Estimates only: a machine-learned model predicted what each named method would give, and no value below is a calculation or measurement. Some random noise has been added.

Estimated stepwise interstitial binding energy for an interstitial Cu atom bound to a monovacancy with two Si substituted in its first shell in Ge (germanium) (remark: all defects neutral) (ML-estimated HSE06 hybrid DFT): 4.26 eV.
For the Ta2Si (CuAl2 type)/SiGe(001) heterointerface hosting In on the Si sublattice (remark: an idealized interface), the ML-estimated r2SCAN meta-GGA best-site segregation energy is -0.13 eV.
Method: ML-estimated r2SCAN+rVV10; property: work of adhesion (energy per area to part the interface into relaxed surfaces, leaving the impurity where the energy is lower); structure: a layer of TiN(001) on a substrate of Ni2B(101) (CuAl2 structure) with O at 1/4 monolayer coverage sandwiched between them (remark: this method has passed no lab check, and failed one on pairs that react); value: 2.0 J m⁻².
For the TiAl/Si(111) heterointerface hosting an interstitial Li atom (remark: an idealized interface), we find the ML-estimated r2SCAN meta-GGA segregation energy per dopant atom to be about -0.4 eV.
